# Properties predicted by machine learning for known or invented materials

ML-r2SCAN run on Nb2Ba2O7 in Cmc2_1, at 300 K finished: lattice thermal conductivity in 100 nm grains = 2.08 W/(m K)
ML-r2SCAN+rVV10 run on GeSiAsP in P3m1, at 300 K finished: lattice thermal conductivity in 100 nm grains = 16.7 W/(m K)
ML-r2SCAN run on Ra6HoScSb6O18 in R-3, at 300 K finished: lattice thermal conductivity in 100 nm grains = 1.06 W/(m K)
ML-r2SCAN+rVV10 run on MnMg5Sb4 in P3m1, at 300 K finished: lattice thermal conductivity in 100 nm grains = 0.91 W/(m K)
ML-r2SCAN run on In2NbY2SbAs4O20 in C2/c, at 300 K finished: lattice thermal conductivity in 100 nm grains = 1.51 W/(m K)
ML-r2SCAN+U run on FeAl2SbO7 in P3_121, at 300 K finished: lattice thermal conductivity in 100 nm grains = 7.0 W/(m K)
ML-r2SCAN run on Ti9Ac12SrI2O42 in C2/c, at 300 K finished: lattice thermal conductivity in 100 nm grains = 1.70 W/(m K)
ML-r2SCAN+rVV10 run on ZrN2O6F2 in P1, at 300 K finished: lattice thermal conductivity in 100 nm grains = 1.16 W/(m K)
ML-r2SCAN+rVV10 run on ordered Ba0.5Ca0.5AgP in Pnma, at 300 K finished: lattice thermal conductivity in 100 nm grains = 1.34 W/(m K)
ML-r2SCAN+rVV10 run on AuRbCl3 in C2/c, at 300 K finished: lattice thermal conductivity in 100 nm grains = 0.373 W/(m K)
ML-r2SCAN+rVV10 run on MoCl4 in C2/m, at 300 K finished: lattice thermal conductivity in 100 nm grains = 1.57 W/(m K)
ML-r2SCAN run on LuYAs2O8 in I-4, at 300 K finished: lattice thermal conductivity in 100 nm grains = 5.2 W/(m K)
ML-r2SCAN run on V2Mg2BaO8 in R-3, at 300 K finished: lattice thermal conductivity in 100 nm grains = 2.82 W/(m K)
ML-r2SCAN+rVV10 run on Al2MgTe4 in I-4, at 300 K finished: lattice thermal conductivity in 100 nm grains = 2.70 W/(m K)
ML-r2SCAN+U run on InGaTeO6 in P312, at 300 K finished: lattice thermal conductivity in 100 nm grains = 7.6 W/(m K)
ML-r2SCAN run on Na2TiSe3 in C2/m, at 300 K finished: lattice thermal conductivity in 100 nm grains = 1.12 W/(m K)
ML-r2SCAN run on PtMgF6 in C2, at 300 K finished: lattice thermal conductivity in 100 nm grains = 5.2 W/(m K)
ML-r2SCAN+rVV10 run on MgGeSe2 in Pmc21, at 300 K finished: lattice thermal conductivity in 100 nm grains = 3.52 W/(m K)
ML-r2SCAN+rVV10 run on Mg6Se3SO2 in Ibam, at 300 K finished: lattice thermal conductivity in 100 nm grains = 2.67 W/(m K)
ML-r2SCAN run on CuLi6B4O10 in P-1, at 300 K finished: lattice thermal conductivity in 100 nm grains = 2.93 W/(m K)
ML-r2SCAN run on GdMn2O4 in C2/c, at 300 K finished: lattice thermal conductivity in 100 nm grains = 4.28 W/(m K)
ML-r2SCAN run on SmBSe3 in Pna2_1, at 300 K finished: lattice thermal conductivity in 100 nm grains = 0.92 W/(m K)
ML-r2SCAN+rVV10 run on MoBeLi2Cl8 in P1, at 300 K finished: lattice thermal conductivity in 100 nm grains = 0.85 W/(m K)
ML-r2SCAN run on MgGa4GeW2N10 in P6_3/mmc, at 300 K finished: lattice thermal conductivity in 100 nm grains = 17.0 W/(m K)
ML-r2SCAN run on Fr3RhH6 in Fm-3m, at 300 K finished: lattice thermal conductivity in 100 nm grains = 1.43 W/(m K)
ML-r2SCAN run on Ta2Ca2O7 in Imma, at 300 K finished: lattice thermal conductivity in 100 nm grains = 1.92 W/(m K)
ML-r2SCAN+U run on Ni11O12 in P3_112, at 300 K finished: lattice thermal conductivity in 100 nm grains = 5.8 W/(m K)
ML-r2SCAN run on MgO2 in C2/c, at 300 K finished: lattice thermal conductivity in 100 nm grains = 21.9 W/(m K)
ML-r2SCAN run on Sr2Ge in Pnma, at 300 K finished: lattice thermal conductivity in 100 nm grains = 0.97 W/(m K)
ML-r2SCAN run on ZnCu2SiS2Se2 in C2, at 300 K finished: lattice thermal conductivity in 100 nm grains = 2.34 W/(m K)
ML-r2SCAN+U run on FeCoO2 in P-1, at 300 K finished: lattice thermal conductivity in 100 nm grains = 6.6 W/(m K)
ML-r2SCAN run on Ra(IO3)2 in C2/c, at 300 K finished: lattice thermal conductivity in 100 nm grains = 0.99 W/(m K)